Values estimated by a neural network for possibly hypothetical materials.

BaBr<sub>5</sub>CsCu [I4/mmm, tetragonal] by ML-r2SCAN with spin–orbit coupling → conduction-band spin splitting 0.0 meV
Br<sub>7</sub>Cs<sub>2</sub>NaTe<sub>2</sub>Y [Pm, monoclinic] by ML-r2SCAN with spin–orbit coupling → conduction-band spin splitting 4.3 meV
AgInP2O7 [R3m] by ML-r2SCAN with spin–orbit coupling → conduction-band spin splitting 0.0 meV
C<sub>6</sub>H<sub>13</sub>Ni<sub>3</sub>O<sub>2</sub>S [P-1, triclinic] by ML-r2SCAN with spin–orbit coupling → conduction-band spin splitting 0.0 meV
Mg2ClF3 [P213] by ML-r2SCAN with spin–orbit coupling → conduction-band spin splitting 0.0 meV
AcLiSe<sub>2</sub> [I4<sub>1</sub>/a, tetragonal] by ML-r2SCAN with spin–orbit coupling → conduction-band spin splitting 0.0 meV
C<sub>15</sub>H<sub>12</sub>IClN<sub>2</sub>O<sub>3</sub> [Cc, monoclinic] by ML-r2SCAN with spin–orbit coupling → conduction-band spin splitting 0.1 meV
GeS<sub>4</sub>Y<sub>4</sub> [Pa-3, cubic] by ML-r2SCAN with spin–orbit coupling → conduction-band spin splitting 0.0 meV